Rough figures, taken from calculations and perturbed at random.

Density functional theory with approximate r2SCAN+rVV10 with HSE06 band edges puts the n-type barrier height for Fm-3m PtSn2(110) on F-43m ScPdSb(110) (remark: this method failed a lab check: a barrier's change between two metals on one substrate) at 0.39 eV.
Evaluating the n-type barrier height for TiIr/ZnS(110) (remark: this method failed its lab check) with approximate r2SCAN with HSE06 band edges gives about 1.38 eV.
Approximate r2SCAN+rVV10 with HSE06 band edges | a cubic YbHg(110) contact on tetragonal AlInP2(100) [zincblende (110)] (remark: this method failed a lab check: a barrier's change between two metals on one substrate) | n-type barrier height | about 1.04 eV
For amorphous Hf0.9Sm0.1O1.95 on 4H-SiC (remark: a learned potential made the glass; this method failed a lab check: barrier for electrons; 4f levels left out), we find the approximate r2SCAN with hybrid band edges conduction band offset of the insulator with respect to the semiconductor to be about 1.22 eV.
The predicted n-type barrier height for a fluorite-type NiSi2(111) contact on monazite-type LaVO4(001) (remark: this method failed a lab check: a barrier's change between two metals on one substrate), using approximate r2SCAN+rVV10 with HSE06 band edges, is 0.21 eV.
Result for RuZn3/GaN(0001) (remark: this method failed its lab check), approximate r2SCAN with HSE06 band edges level, n-type barrier height: 1.0 eV.
Within approximate r2SCAN with HSE06 band edges, the n-type barrier height for Zn/ZnTe(110) (remark: this method failed a lab check: a barrier's change between two contacts on one III–V crystal; this method failed a lab check: a barrier's change between two nitrides or other such compounds on Si or Ge) comes to 1.29 eV.
Approximate r2SCAN with HSE06 band edges puts the n-type barrier height for VPt3 on ZnO(000-1) (remark: this method failed its lab check) at about 0.06 eV.
Note on a-Zn0.8Ba0.2O/4H-SiC (remark: a learned potential made the glass; this method failed a lab check: barrier for electrons): conduction band offset of the insulator with respect to the semiconductor with approximate r2SCAN with hybrid band edges is about -1.38 eV.
Note on a cubic Laves phase YNi2(111) contact on palmierite-type Ba3P2O8(0001) (remark: this method failed a lab check: a barrier's change between two metals on one substrate): n-type barrier height with approximate r2SCAN+rVV10 with HSE06 band edges is about 1.0 eV.
